## MgMoO₄ (Cmcm)
ML-r²SCAN+rVV10 results
ΔHf: -2.5 eV per atom

## non-crystalline Ge₁₉Se₆₇S₁₄ (at.%)
ML-r²SCAN+rVV10 results
remark: a learned potential made the glass
formation energy E_f: -0.1 eV per atom

## Fm3̄m Ni(100)/Fm3̄m Cs₂TeCl₆(111) stack
ML-r²SCAN+rVV10 with HSE06 band edges results
remark: this method failed a lab check
n-SBH: 0.9 eV

## Cmc2₁ Bi₂GeO₅(100)/Fm3̄m SrCl₂(111) stack
ML-r²SCAN+rVV10 with HSE06 band edges results
valence band lineup (Bi₂GeO₅ measured from SrCl₂): 0.0 eV

## non-crystalline Si₀.₇₅La₀.₂₅O₁.₄₅₈N₀.₂₇₈
ML-DFT (r2SCAN) results
remark: a learned potential made the glass
DC dielectric constant: 10

## Ti2NbRu (Fm-3m)
ML-DFT (r2SCAN) results
K0: 178 GPa

## As-doped Al at 650 K
ML-DFT (r2SCAN) results
free energy change per solute atom on segregation from the bulk to grain boundaries: -0.5 eV

## TaN(100)/1L-α-In₂Se₃ (octahedral In down)
ML-r²SCAN+rVV10 with HSE06 band edges results
remark: this method failed a lab check
n-SBH: -0.3 eV

## F4̄3m InAs(110)/Pm3̄m K₃OI(100) stack
ML-r²SCAN+rVV10 with HSE06 band edges results
valence band lineup (InAs measured from K₃OI): 0.7 eV

## Pa3̄ RuSe₂(100)/Fm3̄m MgO(100) stack
ML-r²SCAN+rVV10 with HSE06 band edges results
valence band lineup (RuSe₂ measured from MgO): 0.6 eV

## Ba2AlNbO6 (P-3m1), interstitial Cd
an ML model of the study of a defect (r²SCAN, against HSE06's band edges) results
remark: further charges may be stable
defect formation energy at mid-gap under the most favorable growth conditions: 4.2 eV

## RbCoHfS3 (P21/m), (10-2) surface
ML-DFT (r2SCAN) results
r²SCAN adsorption energy of H: 0.5 eV

## Ba₂CdO₂I₂ (C2/m)
ML-HSEsol results
electronic dielectric constant: 4.0

## Sc₂Ni₃Ge₄ (P3̄)
ML-DFT (r2SCAN) results
shear modulus μ: 58 GPa

## Mg₃Ga₂P₄ (C2/c), (421̄) slab
ML-DFT (r2SCAN) results
γ_surf: 0.7 J/m2

## amorphous Y44Si39Al17 oxide
an ML model of a learned potential results
density ρ: 3.8 g/cm^3